crystal & space group & theory & hole mass (along c) [m_e] \\
\hline
K$_2$O$_8$SnV$_2$ & P$\bar{3}$ & ML-r2SCAN meta-GGA & 10.9 \\
Na3Y4MoO8F4 & Pmm2 & ML-r2SCAN+U & 9.3 \\
AgLaS$_3$Sn & Pnma & ML-r2SCAN meta-GGA & 1.41 \\
Cs$_2$Lu$_{16}$O$_{32}$Si$_3$Sm$_2$ & Fdd2 & ML-r2SCAN meta-GGA & 7.6 \\
Al$_2$AuLa$_4$Li$_3$S$_{11}$ & R3m & ML-r2SCAN meta-GGA & 5.2 \\
H$_2$RbSe$_2$Tl & I4/m & ML-r2SCAN+rVV10 & 0.74 \\
CsI$_5$Sn$_2$ & C2/m & ML-r2SCAN+rVV10 & 1.11 \\
Ni$_3$P$_2$Se$_8$ & Pbam & ML-r2SCAN meta-GGA & 1.83 \\
F$_3$LiPb & R3c & ML-r2SCAN meta-GGA & 5.1 \\
Al6InAuS11 & P41212 & ML-r2SCAN meta-GGA & 4.4 \\
Mg3Cd7Se3S7 & R3m & ML-r2SCAN meta-GGA & 14.4 \\
Br$_5$InTl$_2$ & I4mm & ML-r2SCAN+rVV10 & 2.85 \\
CuIn$_3$O$_9$Zn$_3$ & C2/c & ML-r2SCAN meta-GGA & 5.3 \\
H$_2$O$_6$P$_2$Sn & P$\bar{3}$ & ML-r2SCAN+rVV10 & 4.2 \\
Cs8K4LaBi3Br24 & P21/c & ML-r2SCAN+rVV10 & 5.7 \\
Ca2Cu3O5 & Immm & ML-r2SCAN meta-GGA & 7.2 \\